Surrogate-model predictions

Task: estimate the estimated r²SCAN+rVV10 result for Co2Al9(101) covered by NbAu2(10-11).
Answer: work of separation 3.2 J/m²

Task: estimate the estimated r²SCAN+rVV10 result for CsCl(110) covered by HoRh(111) (remark: this method failed a lab check: work of separation).
Answer: work of separation 0.7 J/m²

Q: What does estimated r²SCAN+rVV10 give for Ni(001) on top of SrO(110) (remark: this method failed a lab check: a work of adhesion's change between two substrates)?
A: The work of separation is 1.7 J/m².

Q: What does estimated r²SCAN+rVV10 give for In(101) on top of N-terminated Ti3AlN(001) (remark: this method has passed no lab check, and failed one on pairs that react)?
A: The work of separation is 1.8 J/m².

Q: What does estimated r²SCAN+rVV10 give for CdF2(111) covered by FeRh(110) (remark: this method failed a lab check: work of separation)?
A: The work of separation is 1.2 J/m².

Task: estimate the estimated r²SCAN+rVV10 result for AlB2-type YSi2(10-11) covered by W2C(010).
Answer: work of separation 3.6 J/m²

Task: estimate the estimated r²SCAN+rVV10 result for FeAl3Si2(110) covered by PrCd(111).
Answer: work of separation 2.4 J/m²

Q: What does estimated r²SCAN+rVV10 give for P4/mmm Ba2Nb5O9(001) on Pnnm OsP2(101) (remark: this method failed a lab check: work of separation)?
A: The work of separation is 1.7 J/m².

Task: estimate the estimated r²SCAN+rVV10 result for I4/m Ti5Te4(100) on Fm-3m AcH2(110).
Answer: work of separation 0.7 J/m²

Task: estimate the estimated r²SCAN+rVV10 result for I23 Bi12SiO20(110) on Fm-3m Rb2Se(110).
Answer: work of separation 0.8 J/m²

Q: What does estimated r²SCAN+rVV10 give for Fm-3m Rh(100) on P-42m AgIn5Se8(001) (remark: this method failed a lab check: work of separation)?
A: The work of separation is 1.9 J/m².

Q: What does estimated r²SCAN+rVV10 give for YAlO3(100) covered by BiAlO3(11-20)?
A: The work of separation is 3.5 J/m².

Task: estimate the estimated r²SCAN+rVV10 result for P63/mmc PdTe(10-10) on P41212 SiO2(100) (remark: this method failed a lab check: work of separation).
Answer: work of separation 1.1 J/m²

Q: What does estimated r²SCAN+rVV10 give for hexagonal MoTe2(0001) covered by MoSi2(110) (remark: this method failed a lab check: work of separation)?
A: The work of separation is 0.8 J/m².

Task: estimate the estimated r²SCAN+rVV10 result for Hf(0001) on top of corundum-structured Al2O3(01−12) (remark: this method failed a lab check: a work of adhesion's change between two substrates).
Answer: work of separation 2.3 J/m²

Task: estimate the estimated r²SCAN+rVV10 result for R-3c Zr3O(11-23) on P6/mmm NbB2(0001).
Answer: work of separation 5.2 J/m²

Task: estimate the estimated r²SCAN+rVV10 result for Li3Sb(100) covered by Cu(110) (remark: this method failed a lab check: work of separation).
Answer: work of separation 1.7 J/m²

Task: estimate the estimated r²SCAN+rVV10 result for F-43m TmNiSb(110) on I4/m Ba2CaWO6(112).
Answer: work of separation 1.8 J/m²

Q: What does estimated r²SCAN+rVV10 give for Ni3Se2(01-12) covered by Ru2B3(10-10)?
A: The work of separation is 1.8 J/m².

Q: What does estimated r²SCAN+rVV10 give for Pnma NiGe(101) on R-3m Sb(0001)?
A: The work of separation is 1.3 J/m².

Task: estimate the estimated r²SCAN+rVV10 result for BaSiN2(010) covered by KCl(110).
Answer: work of separation 0.4 J/m²

Task: estimate the estimated r²SCAN+rVV10 result for ZrSiS(001) covered by Ni3C(11-23).
Answer: work of separation 1.9 J/m²

Q: What does estimated r²SCAN+rVV10 give for Pt(110) covered by bcc W(111)?
A: The work of separation is 6.3 J/m².

Q: What does estimated r²SCAN+rVV10 give for P63/mmc Nb2AlC(0001) on P63/mmc WS2(0001) (remark: this method failed a lab check: work of separation)?
A: The work of separation is 2.1 J/m².